# Surrogate-model predictions

1. monoclinic Pd₄Ti₆Ta₃Sc₂C₃ [P2₁/c, No. 14]: ML-r2SCAN+rVV10 bulk modulus 172 GPa
2. tetragonal Ru₄Li₂PbSi₄ [I4mm, No. 107]: ML-DFT-r2SCAN bulk modulus 82 GPa
3. tetragonal GaCuY₄ [P4/nbm, No. 125]: ML-DFT-r2SCAN bulk modulus 56 GPa
4. triclinic FeTlSbF₆ [P1, No. 1]: ML-r2SCAN+U bulk modulus 23.0 GPa